# Properties predicted by machine learning for materials that may not exist

| crystal | theory | remark | work of separation [J/m²] |
|---|---|---|---|
| bilayer MnCl3 | ML-r2SCAN+rVV10 | this method failed a lab check | 0.203 |
| bilayer PTeO4(OH) | ML-r2SCAN+rVV10 | this method failed a lab check | 0.359 |
| bilayer Cl | ML-r2SCAN+rVV10 | this method failed a lab check | 0.248 |
| BL MgFe2Se4 | ML-r2SCAN+rVV10 | this method failed a lab check | 0.318 |
| BL CrTe2 | ML-r2SCAN+rVV10 | this method failed a lab check | 0.509 |
| BL ScAgP2S6 | ML-r2SCAN+rVV10 | this method failed a lab check | 0.242 |
| bilayer NbS3 | ML-r2SCAN+rVV10 | this method failed a lab check | 0.337 |
| bilayer CoTe2 | ML-r2SCAN+rVV10 | this method failed a lab check | 0.786 |